Mn3Fe9Si4 [Amm2] | ML-r²SCAN+rVV10 | estimated band gap 0.00 eV
Sm3PaO7 [Cmcm] | ML-r²SCAN (remark: 4f levels left out) | estimated band gap 3.41 eV
CuNb15Ti4O20 [R3] | ML-r²SCAN | estimated band gap 0.00 eV
AlBeAsPo [R3m] | ML-r²SCAN+rVV10 | estimated band gap 1.33 eV
Ag3Mo2Mg4 [C2/m] | ML-r²SCAN | estimated band gap 0.00 eV
AlHfGe2SeNF10 [P2/m] | ML-r²SCAN+rVV10 | estimated band gap 2.49 eV
Y4AgSe2S [P2/m] | ML-r²SCAN | estimated band gap 0.00 eV
TlYbNa3F9 [Pna2_1] | ML-r²SCAN | estimated band gap 1.23 eV
Ru12Pd2Fe5Zr5 [Immm] | ML-r²SCAN | estimated band gap 0.00 eV
NiAuN2 [P-6m2] | ML-r²SCAN | estimated band gap 0.00 eV
K3Sr3Sb2P [P-62m] | ML-r²SCAN+rVV10 | estimated band gap 1.41 eV
PtAg2Zn5 [I4/mmm] | ML-r²SCAN | estimated band gap 0.00 eV